These calculated values have been blurred a little, so none is exact.

For a system consisting of the aluminum–hydrogen complex (Al_Ge–H_i) in α-quartz GeO2 (P3121) (remark: the host may rearrange around Al_Ge–H_i(-2); at or just beyond a band edge in HSE06), the approximate PBE0 transition level below conduction band (0/-2) is about -0.2 eV.
Modelling the carbon–indium complex (C_O–In_Ga) in β-Ga2O3 (C2/m) with approximate HSE, one finds that the transition level below conduction band (-1/-2) is 0.10 eV.
Within approximate HSE, the transition level below conduction band (0/-2) for the strontium–vacancy complex (Sr_La–V_La) in rhombohedral LaAlO3 (R-3c) (remark: Sr_La–v_La(0) has rearranged away from the named sites; the host may rearrange around Sr_La–v_La(0); Sr_La–v_La(-2) has rearranged away from the named sites; the host may rearrange around Sr_La–v_La(-2)) comes to 4.7 eV.
Note that the approximate HSE transition level below conduction band (+1/0) for the iron–lithium complex (Fe_Ga–Li_Ga) in alpha-GaN is 3.50 eV.
In the case of the fluorine–nitrogen complex (F_O–N_O) in HfO2 (Pca21), the transition level below conduction band (+2/+1) from approximate HSE is 4.49 eV.
Within the approximate HSE approximation, the transition level below conduction band (+1/0) for Ga on Al's site next to a vacancy of N in wurtzite AlN (P63mc) takes the value 1.4 eV.
The approximate HSE data give the transition level below conduction band (+2/0) for the chlorine–zirconium complex (Cl_O–Zr_Ga) in β-Ga2O3 (C2/m) (remark: the host may rearrange around Cl_O–Zr_Ga(0); at or just beyond a band edge in HSE06) as -0.54 eV.
The approximate HSE number for the transition level below conduction band (-1/-2) of C on Si's site next to Mg on Si's site in α-quartz SiO2 (P3221) (remark: C_Si–Mg_Si can rearrange into a lower defect) is 4.22 eV.
For the tantalum–vacancy complex (Ta_Hf–V_Zr) in HfZrO4 (Pc, an ordered alloy) (remark: some electrons of Ta_Hf–v_Zr(-7) may be the host's own; Ta_Hf–v_Zr(-7) may not be converged; Ta_Hf–v_Zr can rearrange into a lower defect), approximate HSE gives the transition level below conduction band (-4/-7) as -0.35 eV.
For the transition level below conduction band (+3/+1) for Ge on Si's site next to a vacancy of N in beta-Si3N4 (P63/m), the approximate HSE value is 6.4 eV.
Entry for the calcium–strontium complex (Ca_Hf–Sr_Hf) in monoclinic HfO2 (remark: the host may rearrange around Ca_Hf–Sr_Hf(-2)): approximate HSE transition level below conduction band (-2/-4) = 2.97 eV.
According to approximate HSE, the transition level below conduction band (+1/0) for the aluminum–magnesium complex (Al_Si–Mg_Si) in α-quartz SiO2 (P3221) (remark: the host may rearrange around Al_Si–Mg_Si(+1); the host may rearrange around Al_Si–Mg_Si(0)) equals 6.68 eV.
Checked the approximate HSE transition level below conduction band (-2/-3) for the titanium–hydrogen complex (Ti_Si–H_i) in β-Si3N4 (remark: some electrons of Ti_Si–H_i(-3) may be the host's own) and got -0.1 eV.
Note on B on Si's site next to C on N's site in β-Si3N4 (P63/m): transition level below conduction band (+1/0) with approximate HSE is 4.9 eV.
With exchange and correlation described by approximate HSE, the transition level below conduction band (+3/+1) for the sulfur–hydrogen complex (S_O–H_i) in β-Ga2O3 is 2.9 eV.
We report the approximate HSE transition level below conduction band (-1/-2) for the strontium–tantalum complex (Sr_Hf–Ta_Hf) in ferroelectric orthorhombic HfO2 as 0.7 eV.
For a system consisting of the aluminum–carbon complex (Al_Si–C_O) in low quartz (SiO2) (remark: Al_Si–C_O(+3) may not be converged), the approximate HSE transition level below conduction band (+3/+1) is about 5.45 eV.
